Machine-learning estimates, not calculations

cubic TiW(110) [bcc (110)]/cubic HfW$_{2}$(110) by estimated r²SCAN+rVV10 → work of separation per unit area 4.96 J/m2
Pm-3m TiTc(111) on P42/nmc ZrO2(101) by estimated r²SCAN+rVV10 (remark: this method failed a lab check: work of separation) → work of separation per unit area 2.13 J/m2
cubic LuMg(111)/orthorhombic Ca$_{2}$Sn(100) by estimated r²SCAN+rVV10 (remark: this method failed a lab check: work of separation) → work of separation per unit area 1.61 J/m2
TiSi$_{2}$(010) [Fddd]/cubic MgAg(110) by estimated r²SCAN+rVV10 → work of separation per unit area 1.94 J/m2
Pnma Nb2C(100) on Fm-3m TmN(100) by estimated r²SCAN+rVV10 (remark: this method failed a lab check: work of separation) → work of separation per unit area 2.69 J/m2
I4/mmm TiAl3(112) on Pnma Ca2SiO4(010) by estimated r²SCAN+rVV10 (remark: this method failed a lab check: work of separation) → work of separation per unit area 1.24 J/m2
tetragonal MoSi$_{2}$(101)/cubic RbCaF$_{3}$(110) by estimated r²SCAN+rVV10 (remark: this method failed a lab check: work of separation) → work of separation per unit area 0.82 J/m2
trigonal CaI$_{2}$(0001)/monoclinic Zn$_{2}$V$_{2}$O$_{7}$(110) by estimated r²SCAN+rVV10 → work of separation per unit area 0.25 J/m2